Output of a DFT surrogate for known or invented materials (not simulated directly)

Calculations on Ca<sub>2</sub>TiIr<sub>4</sub>Si<sub>3</sub> (space group P-4m2, No. 115) with ML-DFT (r2SCAN) yield a ΔE<sub>f</sub> of -1.0 eV atom⁻¹.

Calculations on a-Hf<sub>29.2</sub>Al<sub>10.8</sub>O<sub>30.6</sub>N<sub>29.4</sub> with ML-r2SCAN with HSE06's shift (remark: a learned potential made the glass; this method failed a lab check) yield an estimated optical band gap (Tauc) of 3.4 eV.

Calculations on an aluminum self-interstitial in GaAl<sub>2</sub>N<sub>3</sub> (space group Cm, No. 8) (in the growth environment that most promotes this defect) with ML-r2SCAN with HSE06 band edges (remark: further charges may be stable) yield a formation energy (E<sub>F</sub> = E<sub>g</sub>/2) of 6.9 eV.

With ML-r2SCAN+rVV10, we obtain for rhombohedral ZnPdF<sub>6</sub>(01-12) grown on cubic calcium oxide (100) (remark: this method failed a lab check) an ideal work of separation (W<sub>sep</sub>) of 0.7 J m⁻².

With ML-r2SCAN+rVV10 with HSE06 band edges, we obtain for a hexagonal molybdenum phosphide (10-11) contact to orthorhombic BaCu<sub>2</sub>Se<sub>2</sub>(100) (remark: this method failed a lab check) an n-type SBH of 0.9 eV.

With an ML model of a learned potential, we obtain for amorphous yttrium silicon lanthanum oxide (Y<sub>0.63</sub>Si<sub>0.33</sub>La<sub>0.04</sub>O<sub>1.665</sub>) a density (d) of 4.5 g cm⁻³.

Calculations on Sc<sub>3</sub>Mg<sub>2</sub>Tc (space group Cmmm, No. 65) with ML-DFT (r2SCAN) yield a ΔE<sub>f</sub> of -0.1 eV atom⁻¹.

Calculations on the (100) surface of PrNiIrAs2 (space group P4/nmm) with ML-DFT (r2SCAN) yield a workfunction of 4.1 eV.